| formula | symmetry | case | functional | ionization potential [eV] |
|---|---|---|---|---|
| triclinic K₂Na₃Sc₅Zn₁₀O₂₀(001) surface | P1 | from the bulk band edges | ML-HSE06 | 4.06 |
| monoclinic BiPSe₃(221̄) surface | P2/m | from the bulk band edges | ML-r²SCAN+rVV10 | 5.36 |
| monoclinic niobium(V) oxide(001) surface | C2/c | from the bulk band edges | ML-HSE06 | 8.97 |
| triclinic Y₂SiO₄(CO₃) | P1̄ | (001)-oriented surface, from the bulk band edges | ML-r²SCAN | 7.14 |